Properties predicted by machine learning for materials that may not exist (not calculations).

With ML-r2SCAN+rVV10, we obtain for RbCaBr3 (Pmc21) a gap slope with pressure of 130 meV/GPa.
With ML-r2SCAN+rVV10 and r2SCAN, we obtain for Zn3BaS4 (P63/mmc) an electron Frohlich coupling of 1.1.
Calculations on magnesium at the lanthanum position (Mg_La) in SnLa12S20 (P21) (at the allowed chemical potentials that minimize its formation energy) with ML-r2SCAN with HSE06 band edges (remark: further charges may be stable) yield a formation energy with Fermi level at valence band top (charge +1) of 0.9 eV.
With ML-r2SCAN+U, we obtain for CrFe4NaO8 (C2/m) a distance to the next valence band of its spin of 0.13 eV.
Calculations on Sr2NbAg3 (Cm) with ML-r²SCAN yield a reflectance (633 nm) of 56 %.
Calculations on Cu3CoTh4 (P4/mmm) with ML-r²SCAN yield a largest spin moment within a sphere of 1.4 μB.
Calculations on Ru4ZnNb5 (P4/mmm) with ML-r²SCAN yield an interband ε2 (1 eV) of 44.
With ML-r²SCAN, we obtain for RhCa2BaO6 (P21/c) a hydrostatic bulk modulus of 96 GPa.
With ML-r²SCAN, we obtain for SnInLaCa (F-43m) a sunlight absorbed by an opaque piece of 39 %.
With ML-r²SCAN, we obtain for Ca4Ni3B8Ru4Rh (C2/c) a plasmonic quality −ε1/ε2 at 633 nm of 0.0.
With ML-r²SCAN, we obtain for LaReGaSn (Pmmm) a Debye temperature of 261 K.
Calculations on Pd2Co4Sr3As6 (Immm) with ML-r²SCAN yield a rms Fermi velocity of 3.2 ×10⁵ m/s.